Cu₂GeS₂Se₂Zn in No. 31, Hᵢ, at the allowed chemical potentials that minimize its formation energy / ML-r²SCAN with HSE06 band edges (remark: further charges may be stable) / defect formation enthalpy with the Fermi energy at midgap: 1.9 eV
B₁₂CaMg in No. 123, migration of the Ca vacancy, ion charge: 2, path: the easiest / ML-r²SCAN on a learned potential's paths / activation energy for migration: 2.5 eV
cubic RbF(100)/cubic PbS(100) interface / ML-r²SCAN+rVV10 with HSE06 band edges / VBM of RbF relative to PbS: -4.3 eV
amorphous Ge28Ga13Sb23Se36 / ML-r²SCAN+rVV10 (remark: a learned potential made the glass) / Young's modulus: 38 GPa